# Output of a DFT surrogate for real and hypothetical materials

An isolated Ge solute atom in bismuth-II was studied in ML-r²SCAN+rVV10, where its enthalpy of dissolution of the solute from its elemental form equals 0.54 eV.